Estimates, from a fitted model

Columns: ML-estimated isotropic shear modulus [gigapascals]; ML-estimated melting point [K]; ML-estimated heat of formation [eV/atom]
CuMg(SiO3)2: 65 1600 -2.7
Sr₃Sm₆Dy₂Fe₈O₂₇: 75 1900 -2.9
Zr₃Mn₂Ni₄Sb₅: 50 1400 -0.59
Ca₂TiO₄: 81 2100 -3.4
Si0.95Al0.05O1.972Na0.016: 44.9 1500 -3.1
Pr₂MgTiSi₃: 56 1700 -0.71
NaCl₀.₉₄I₀.₀₆: 13.5 1000 -2.1
HfO0.374N0.561 [Fm-3m]: 127 3000 -2.2
Cu₀.₇₄Fe₀.₁₈Mg₀.₀₈Al₁.₉₃₀₃B₀.₀₅₉₇O₄: 96 1800 -2.8
Ce₂Rh₅F₂₁: 23.7 990 -2.5
SnSi3Te4: 15.5 830 -0.19
YInNb₂: 41.0 1700 -0.23
Ca₂Al [Fd3̄m]: 18.3 1100 -0.24
Cu₂Ga₀.₂Ge₀.₈Se₃: 23.2 1000 -0.33
CeH₆Br₂O₁₀: 13.8 550 -1.0
CuBNi: 77 1300 -0.14
Hg₃Sb₁.₉₉Te₀.₀₁: 10.8 520 0.03
CrCuPd: 57 1400 -0.09
Co₅Si₃: 95 1600 -0.45